A fitted model's guesses for materials that may not exist

orthorhombic Ba(BF4)2 (Pnn2, orthorhombic), V_Ba^{0}, in the barium-rich limit | ML-r2SCAN | energy of formation: 15.67 eV
orthorhombic La2ThSe5 (Pnma, orthorhombic) | ML-r2SCAN (remark: without LO-TO splitting) | highest-frequency Γ mode without LO–TO splitting: 203 1/cm
SiC (R3m), (11-23) surface | ML-r2SCAN | surface energy σ: 3.59 J m-2
Pm-3m PrHg(110) on P63mc AlN(10-10), fit 4 | ML-r2SCAN+rVV10 with HSE06 band edges (remark: this method failed a lab check; 4f levels left out) | ΦBn: 2.61 eV